Estimates from a network trained on simulations:

ML-r²SCAN+rVV10 run on 1L Bi2Se3 on a RuAl(110) electrode finished: unrelaxed work of separation = 3.2 J/m²
ML-r²SCAN+rVV10 run on 1L BiOI on a NiSi2(111) electrode finished: unrelaxed work of separation = 0.3 J/m²
ML-r²SCAN+rVV10 run on monolayer ZrS3 on Ti3C2Cl2 finished: unrelaxed work of separation = 0.3 J/m²
ML-r²SCAN+rVV10 run on 1L Sb2Te3 on a TaSe2 electrode finished: unrelaxed work of separation = 0.3 J/m²
ML-r²SCAN+rVV10 run on 1L MoTe2 on a Pd(100) electrode finished: unrelaxed work of separation = 1.7 J/m²
ML-r²SCAN+rVV10 run on 1L ZrSe3 on a Sn(100) electrode finished: unrelaxed work of separation = 0.7 J/m²
ML-r²SCAN+rVV10 run on 1L arsenene on a Co(10-10) electrode finished: unrelaxed work of separation = 2.0 J/m²
ML-r²SCAN+rVV10 run on 1L SnO on a Pt(100) electrode finished: unrelaxed work of separation = 2.8 J/m²
ML-r²SCAN+rVV10 run on 1L α-In2Se3 (octahedral In down) on a Hf(10-10) electrode finished: unrelaxed work of separation = 6.1 J/m²
ML-r²SCAN+rVV10 run on monolayer Bi2Te3 on TaN(110) finished: unrelaxed work of separation = 2.7 J/m²
ML-r²SCAN+rVV10 run on 1L PtSe2 on a TiN(100) electrode finished: unrelaxed work of separation = 1.0 J/m²
ML-r²SCAN+rVV10 run on monolayer Sb2Te3 on Rh(110) finished: unrelaxed work of separation = 3.4 J/m²
ML-r²SCAN+rVV10 run on 1L HfSe2 on a Ta2Se electrode finished: unrelaxed work of separation = 0.4 J/m²
ML-r²SCAN+rVV10 run on monolayer GeSe on TiS2 finished: unrelaxed work of separation = 0.4 J/m²
ML-r²SCAN+rVV10 run on monolayer SnS2 on Ni(100) finished: unrelaxed work of separation = 5.7 J/m²
ML-r²SCAN+rVV10 run on 1L ZrS2 on a PtTe electrode finished: unrelaxed work of separation = 0.3 J/m²
ML-r²SCAN+rVV10 run on monolayer WSSe (Se side down) on Ta(100) finished: unrelaxed work of separation = 1.4 J/m²
ML-r²SCAN+rVV10 run on monolayer SnS2 on TaC(100) finished: unrelaxed work of separation = 1.3 J/m²
ML-r²SCAN+rVV10 run on 1L ZrSe3 on a Ti2CCl2 electrode finished: unrelaxed work of separation = 0.3 J/m²
ML-r²SCAN+rVV10 run on 1L InSe on a Mo(111) electrode finished: unrelaxed work of separation = 4.2 J/m²
ML-r²SCAN+rVV10 run on 1L ZrS3 on a Pb(110) electrode finished: unrelaxed work of separation = 0.4 J/m²
ML-r²SCAN+rVV10 run on 1L PdS2 on an Ag(100) electrode finished: unrelaxed work of separation = 0.8 J/m²
ML-r²SCAN+rVV10 run on monolayer WSSe (S side down) on ZrC(100) finished: unrelaxed work of separation = 0.5 J/m²
ML-r²SCAN+rVV10 run on 1L PdSe2 on a Co(10-10) electrode finished: unrelaxed work of separation = 3.6 J/m²